formula & space group & system & functional & IP [eV] \\
\hline
C6H7AuN4 & P-1 & (101) surface & ML-r²SCAN+rVV10 & 6.22 \\
Lu2Se3 & Fddd & (001) surface & ML-r²SCAN+rVV10 & 5.52 \\
orthorhombic Zn$_2$InAsSe$_2$ (010) & Imm2 & - & ML-r²SCAN+rVV10 & 5.49 \\
monoclinic NaZnAlN$_2$ (100) & P2$_1$/c & - & ML-r2SCAN meta-GGA & 2.75 \\
rhombohedral MnTcO$_3$ (11$\bar{2}$0) & R3c & - & ML-r2SCAN meta-GGA & 4.98 \\
triclinic Fr$_2$S$_2$O$_7$ (100) & P$\bar{1}$ & - & ML-r²SCAN+rVV10 & 6.81 \\
rhombohedral Rb$_3$CsI$_4$ (0001) & R$\bar{3}$m & - & ML-r²SCAN+rVV10 & 5.63 \\
hexagonal Cd$_3$ZnTe$_4$ (11$\bar{2}$2) & P6$_3$mc & - & ML-r²SCAN+rVV10 & 5.46 \\